Surrogate-model predictions

ML-predicted r²SCAN+rVV10 predicts that tetragonal Mo₅Si₃ (110) on a cubic Ar (111) substrate (remark: this method failed a lab check: work of separation) has a separation work of 0.21 J/m².

ML-predicted r²SCAN+rVV10 gives P4/mmm FeNi(001) on P63/mmc Ti2GaN(0001) a separation work of 4.8 J/m².

ML-predicted r²SCAN+rVV10 gives PbFCl-type LaSF (001) on an orthorhombic RuGa₂ (001) substrate a separation work of 1.19 J/m².

ML-predicted r²SCAN+rVV10 predicts that L10 MnPt (101) on a cubic ScSe (100) substrate has a separation work of 1.93 J/m².

ML-predicted r²SCAN+rVV10 predicts that cubic Ir (100) on a cubic YB₁₂ (111) substrate has a separation work of 5.83 J/m².

ML-predicted r²SCAN+rVV10 gives Pmn21 Cu2MgSiS4(110) on Fm-3m BaS(100) a separation work of 0.5 J/m².

ML-predicted r²SCAN+rVV10 gives AlB2-type YSi₂ (10-10) on a trigonal TiS₂ (0001) substrate (remark: this method failed a lab check: work of separation) a separation work of 0.57 J/m².

ML-predicted r²SCAN+rVV10 gives orthorhombic YGe₃ (010) on a tetragonal AlInAs₂ (100) [zincblende (110)] substrate (remark: this method failed a lab check: work of separation) a separation work of 1.48 J/m².

ML-predicted r²SCAN+rVV10 gives cubic Laves phase ZrW₂ (100) on a hexagonal MnAs (10-10) substrate a separation work of 3.19 J/m².

ML-predicted r²SCAN+rVV10 gives cubic Nb₃Sn (100) on a zinc-blende ZnTe (100) substrate (remark: this method failed a lab check: work of separation) a separation work of 1.61 J/m².

ML-predicted r²SCAN+rVV10 gives cubic CoGa (111) on a monoclinic NbAs₂ (20-1) substrate a separation work of 3 J/m².

ML-predicted r²SCAN+rVV10 gives orthorhombic CaBr₂ (110) on an orthorhombic PtO₂ (010) substrate a separation work of 0.92 J/m².